Estimated by a model fitted to DFT

{"formula": "Hf2Si(001) on TiSe(10-10)", "xc": "estimated r2SCAN+rVV10", "work of separation [J/m²]": 2.8}
{"formula": "Fm-3m NaCl(100) on P63/mmc BaAgSb(11-20)", "xc": "estimated r2SCAN+rVV10", "work of separation [J/m²]": 0.4}
{"formula": "film of Na(110) on matlockite-type LaOCl(001)", "xc": "estimated r2SCAN+rVV10", "remark": "this method failed a lab check: a work of adhesion's change between two substrates", "work of separation [J/m²]": 0.3}
{"formula": "Mo2GaC(10-10) on GdAlO3(001)", "xc": "estimated r2SCAN+rVV10", "remark": "this method failed a lab check: work of separation", "work of separation [J/m²]": 1.1}
{"formula": "TbNiSb(110) on CdTe(110)", "xc": "estimated r2SCAN+rVV10", "work of separation [J/m²]": 1.4}
{"formula": "AgScSe2(10-10) on K2O(111)", "xc": "estimated r2SCAN+rVV10", "work of separation [J/m²]": 0.4}
{"formula": "AuSn(0001) on Mo(110)", "xc": "estimated r2SCAN+rVV10", "work of separation [J/m²]": 3.2}
{"formula": "P21/m ZrTe3(001) on Fm-3m Ag(110)", "xc": "estimated r2SCAN+rVV10", "work of separation [J/m²]": 1}
{"formula": "ScSb(100) on ScNiSb(100)", "xc": "estimated r2SCAN+rVV10", "remark": "this method failed a lab check: work of separation", "work of separation [J/m²]": 2.4}
{"formula": "Fd-3m ZrMo2(111) on P21/c Pt5Se4(001)", "xc": "estimated r2SCAN+rVV10", "work of separation [J/m²]": 3.3}
{"formula": "rhombohedral InSe(0001) on B6As(0001)", "xc": "estimated r2SCAN+rVV10", "work of separation [J/m²]": 1.2}
{"formula": "CoGa(110) on InN(11-20)", "xc": "estimated r2SCAN+rVV10", "remark": "this method failed a lab check: work of separation", "work of separation [J/m²]": 1.8}